Surrogate-model predictions for known or invented materials (not first-principles results).

ML-r2SCAN run on Rh₁₀Fe₅Y₁₂Sm₆ in P1, triclinic finished: permittivity at 633 nm (ε1) = 0.8
ML-r2SCAN+rVV10 run on RuPoBr6 in P1 finished: predicted least direct gap = 0.79 eV
ML-r2SCAN run on Ga₄Pd₃Nd₃ in I4̄3d, cubic (remark: 4f moments left out) finished: net magnetic moment = 0.000 μB/atom
ML-r2SCAN+rVV10 run on La₃AgAs₂Se₂ in P4̄m2, tetragonal, for T = 300 K finished: median free path (heat carriers) = 20.3 nm
ML-r2SCAN run on Sn₂AgAlLaBa₄ in P3m1, trigonal finished: highest plasma frequency = 1.83 eV
ML-r2SCAN run on Ga2S3 in P61 finished: largest longitudinal e = 0.12 C/m²
ML-r2SCAN+U run on Ca₃Fe₃Po₃Mo₂O₂₄ in Pm, monoclinic finished: hole density of states mass = 4.8 m_e
ML-r2SCAN run on Au₃Ba₂As in Fmmm, orthorhombic finished: sunlight absorbed by an opaque piece = 53.9 %
ML-r2SCAN and r2SCAN+rVV10 run on AlGaCaO₄ in P4/nbm, tetragonal finished: ionic permittivity = 7.1
ML-r2SCAN run on RuNdAsO in P4/nmm, tetragonal finished: density = 7.93 g/cm³
ML-r2SCAN+rVV10 shifted to the HSE06 gap run on C₁₄H₁₄AlN₅O₃ in P2/c, monoclinic finished: birefringence at 589 nm = 0.46
ML-r2SCAN run on ScNiSb in F-43m finished: vibrational free energy (298 K) = -11 meV/atom
ML-r2SCAN+rVV10 run on Mg₂Ba₂Sb₃ in C2/m, monoclinic finished: Debye temperature of the mean phonon frequency = 241 K
ML-r2SCAN run on K₆CaO₄ in Pnna, orthorhombic finished: highest phonon frequency = 462 cm-1
ML-r2SCAN run on Pd₃IrCa₂Si₄ in P4̄m2, tetragonal finished: width of hyperbolic range = 0.000 eV
ML-r2SCAN run on Zn2ScAl8 in C2/m finished: states at Fermi level = 0.364 per eV per atom